amorphous Hf-Sr-O-N (cation ratio Hf:Sr = 88:12, N/(N+O) = 0.54) was studied in ML-r2SCAN+rVV10 (remark: a learned potential made the glass), where its density equals 9.31 g/cm³.

Within ML-DFT (r2SCAN), amorphous Fe77Si15Nb2Al6 (remark: a learned potential made the glass) is found to have a density of 6.94 g/cm³.

amorphous Al₀.₄₅Ca₀.₃₅Ti₀.₂Ox was studied in ML-r2SCAN+rVV10 (remark: a learned potential made the glass), where its density equals 3.13 g/cm³.

amorphous Fe–B (77 at.% Fe and 23 at.% B) was studied in ML-DFT (r2SCAN) (remark: a learned potential made the glass), where its density equals 7.30 g/cm³.

Within ML-r2SCAN+rVV10, amorphous Hf₀.₃₄Ta₀.₃₄Si₀.₃₂Ox (remark: a learned potential made the glass) is found to have a density of 6.32 g/cm³.

Within ML-r2SCAN+rVV10, amorphous InMgOx (In:Mg = 93:7) (remark: a learned potential made the glass) is found to have a density of 6.71 g/cm³.

Within ML-DFT (r2SCAN), amorphous Ta66Y26N8 (remark: a learned potential made the glass) is found to have a density of 11.59 g/cm³.

Within ML-r2SCAN+rVV10, amorphous Si-Al-B-O-N (cation ratio Si:Al:B = 75:19:6, N/(N+O) = 0.6) (remark: a learned potential made the glass) is found to have a density of 2.84 g/cm³.

amorphous Si-Ca-O-N (cation ratio Si:Ca = 51:49, N/(N+O) = 0.5) was studied in ML-r2SCAN+rVV10 (remark: a learned potential made the glass), where its density equals 2.94 g/cm³.

Within ML-r2SCAN+rVV10, amorphous Sb68Ga6Se26 (remark: a learned potential made the glass) is found to have a density of 5.79 g/cm³.

Within ML-DFT (r2SCAN), amorphous Cu–Al–P (51 at.% Cu, 15 at.% Al and 34 at.% P) (remark: a learned potential made the glass) is found to have a density of 5.27 g/cm³.

amorphous Co–Hf–B (62 at.% Co, 12 at.% Hf and 26 at.% B) was studied in ML-DFT (r2SCAN) (remark: a learned potential made the glass), where its density equals 9.64 g/cm³.

Within ML-r2SCAN+rVV10, amorphous Si40Ti35Zr25 oxynitride with 9% N (remark: a learned potential made the glass) is found to have a density of 3.67 g/cm³.

amorphous B57Ni43 was studied in ML-DFT (r2SCAN) (remark: a learned potential made the glass), where its density equals 6.58 g/cm³.

amorphous Ge–As–Te–Se (9 at.% Ge, 22 at.% As, 19 at.% Te and 50 at.% Se) was studied in ML-r2SCAN+rVV10 (remark: a learned potential made the glass), where its density equals 4.62 g/cm³.

amorphous molybdenum-hafnium (80 at.% Mo and 20 at.% Hf) was studied in ML-DFT (r2SCAN) (remark: a learned potential made the glass), where its density equals 10.94 g/cm³.

amorphous Ga–Ge–Se–S (8 at.% Ga, 22 at.% Ge, 57 at.% Se and 13 at.% S) was studied in ML-r2SCAN+rVV10 (remark: a learned potential made the glass), where its density equals 4.00 g/cm³.

Within ML-r2SCAN+rVV10, amorphous S69Ga16Si15 oxide (remark: a learned potential made the glass) is found to have a density of 2.89 g/cm³.

Within ML-r2SCAN+rVV10, amorphous Si-Sn-O-N (cation ratio Si:Sn = 92:8, N/(N+O) = 0.66) (remark: a learned potential made the glass) is found to have a density of 3.20 g/cm³.

Within ML-r2SCAN+rVV10, amorphous N91Si9 oxynitride with 50% N (remark: a learned potential made the glass) is found to have a density of 3.04 g/cm³.

amorphous Si₀.₅₇Zr₀.₂₉Al₀.₁₄Ox was studied in ML-r2SCAN+rVV10 (remark: a learned potential made the glass), where its density equals 3.17 g/cm³.

amorphous Ti71Hf29 oxynitride with 52% N was studied in ML-r2SCAN+rVV10 (remark: a learned potential made the glass), where its density equals 6.06 g/cm³.

amorphous zinc indium gallium oxide (Zn₀.₄₉In₀.₂₆Ga₀.₂₅O₁.₂₅₅) was studied in ML-r2SCAN+rVV10 (remark: a learned potential made the glass), where its density equals 5.86 g/cm³.

amorphous Si₀.₆₅Al₀.₁₅P₀.₁₄Zr₀.₀₆Ox was studied in ML-r2SCAN+rVV10 (remark: a learned potential made the glass), where its density equals 2.45 g/cm³.